Estimates from a network trained on simulations for known or invented materials (not simulated directly)

| crystal | space group | theory | remark | result |
|---|---|---|---|---|
| CsF₆NaNp | No. 163 | ML-r2SCAN | - | estimated bandgap energy 2.00 eV |
| Nb₃B₂(100) on a CdCN₂(011̄2) substrate | - | ML-r2SCAN+rVV10 | this method failed a lab check | interfacial work of separation 2.33 J/m² |
| Ge–Se–S glass (43 at.% Ge, 44 at.% Se and 13 at.% S) | - | ML-r2SCAN+rVV10 | a learned potential made the glass | modulus of elasticity in tension 25.2 GPa |
| In₀.₇₅Al₀.₂₅As–AlAs₀.₂₅Sb₀.₇₅ heterointerface (substrate: GaSb(001)) | - | ML-HSE06 + SOC | this method failed a lab check | conduction band lineup (second layer measured from the first layer) 0.93 eV |